Estimates, from a fitted model

# ML-estimated static relative permittivity; ML-estimated polycrystalline shear modulus [GPa]; ML-estimated Young's modulus [GPa]
In₃HoWO₉ (indium holmium tungsten oxide): 26.8, 68, 180
NdGdBr₆ (neodymium gadolinium bromide): 9.6, 12, 32
GaGe (gallium germanide): 27.3, 35, 90
Er₂Hg₂O₅ (erbium mercury oxide): 13.3, 37, 100
K2LiAsO4: 7.3, 17, 44
Pr₂Ti₂SiO₉: 26.3, 66, 180
K₂NaVO₄ (potassium sodium vanadium oxide): 7.6, 17, 43
Mn₀.₉Re₀.₁HO₂: 12.6, 45, 110
SrSeTiO6 (space group P312): 15.4, 50, 130
ZnHF: 9.5, 20, 52
RbNbAs₂O₈: 13.5, 24, 59
Ca₂Ti₂NiGe₂S₉: 25.5, 28, 71
CBr0.02I0.98: 5.7, 7.2, 18
PAg3O3: 10.5, 15, 39
TiInPO₆: 15.8, 65, 170
Mg₀.₅₆Fe₀.₄₄O (magnesium iron oxide): 12.6, 90, 210
Ga₀.₉₂In₀.₀₈N (gallium indium nitride): 10.2, 110, 260
K₂Pd(SO₄)₂: 5.2, 14, 35
Sr₂Pd(GeO₄)₂: 9.2, 37, 100
Y₃Fe₂Cl₁₅ (yttrium iron chloride): 6.2, 10, 25
HfMgTa₂O₈ (hafnium magnesium tantalum oxide): 22.0, 90, 220
Sr5P2.7Nb1.3S15: 10.7, 18, 46
Li₂Zn₃(SeO₃)₄ (space group P-1): 8.1, 21, 54
YMn₀.₉₃Ga₀.₀₇O₃ (yttrium manganese gallium oxide): 17.2, 70, 180